Surrogate-model predictions

Formula  Space group  Case  Theory  Result
tungstenite (WS2)  P63/mmc  single Mo atom replacing W in the first coordination shell of a single Ti atom replacing W  ML-HSE06  binding energy in the neutral charge state -0.13 eV
crystalline InGaZnO4, with Ga and Zn ordered in rows  -  Be on Ga's site next to F on O's site  ML-predicted HSE06  reaction energy gain for Be_Ga(0) + F_O(+1) → Be_Ga–F_O(+1) 0.38 eV
rhombohedral perovskite LaAlO3  -  substitutional Ga on the La site with the Hf-on-Al substitution as its nearest neighbour  ML-HSE06  energy released by the reaction Ga_La(+2) + Hf_Al(+1) → Ga_La–Hf_Al(+3) 0.11 eV
monoclinic HfO2  P21/c  nearest-neighbor pair of interstitial N and Sn substituting for Hf  ML-predicted HSE06  neutral binding energy 0.17 eV
α-Ge  -  Sn on Ge's site next to interstitial Mn  ML-estimated HSE06  binding energy with the Fermi level at mid-gap 0.11 eV
2H-AlN  -  one Hf atom in place of a host Al atom next to the O_i defect  ML-HSE06  binding energy (positive if they attract) (Hf_Al(+1) + O_i(-2) → Hf_Al–O_i(-1)) 1.99 eV
wurtzite GaN  -  Li in place of one Ga atom beside a Br_N substitution  ML-HSE06  binding energy (positive if they attract) (Fermi level at the conduction band's bottom) 2.42 eV
α-quartz SiO2  P3221  C_O substitution next to a Li_i interstitial  ML-estimated HSE06  binding energy of the pair in charge state 0 1.79 eV
HfZrO4  Pc  complex of substitutional aluminum on the zirconium sublattice and sodium in place of one zirconium atom, an ordered alloy  surrogate HSE06  binding energy (positive if they attract) (Al_Zr(-1) + Na_Zr(-3) → Al_Zr–Na_Zr(-4)) -0.06 eV
4H-SiC  -  Sc on the Si site beside O replacing a Si atom  ML-predicted HSE06  binding energy (positive if they attract) (O_Si(0) + Sc_Si(-1) → O_Si–Sc_Si(-1)) 0.92 eV
bulk 2H-MoS2  -  Ta on Mo's site next to W on Mo's site  ML-predicted HSE06  binding energy with the Fermi level at the valence band's top -0.13 eV
cuprite Cu2O  -  nearest-neighbor pair of a P_Cu substitution and substitutional Al on the Cu sublattice  ML-estimated HSE06  binding energy at E_F = the conduction band's bottom 0.27 eV